Surrogate-model predictions

NaH (100)/PbTe (100) interface; surrogate r2SCAN+rVV10; work of separation per unit area 0.4 J/m²
hexagonal YSi2 (10-10)/Mo3Ga (110) interface; surrogate r2SCAN+rVV10; work of separation per unit area 4.7 J/m²
cubic ZnS (100)/AgScSe2 (10-14) interface; surrogate r2SCAN+rVV10; work of separation per unit area 0.9 J/m²
Fm-3m Na2S(111) on F-43m AlP(111)B; surrogate r2SCAN+rVV10; work of separation per unit area 0.4 J/m²
Fm-3m Fe3Al(100) on Pn-3m SiC2N4(100); surrogate r2SCAN+rVV10 (remark: this method failed a lab check: work of separation); work of separation per unit area 1 J/m²
Pm-3m CoAl(100) on F-43m BN(100); surrogate r2SCAN+rVV10 (remark: this method failed a lab check: work of separation); work of separation per unit area 4.2 J/m²
YAg (110)/VB (010) interface; surrogate r2SCAN+rVV10; work of separation per unit area 3.3 J/m²
Ni3Ge (111)/MgAl2C2 (0001) interface; surrogate r2SCAN+rVV10 (remark: this method failed a lab check: work of separation); work of separation per unit area 2.4 J/m²